{"compound": "Y3Hf2B2Ir3", "space_group": "P4/mbm", "method": "ML-DFT (r2SCAN)", "unscreened plasma energy of free electrons [eV]": 2.6}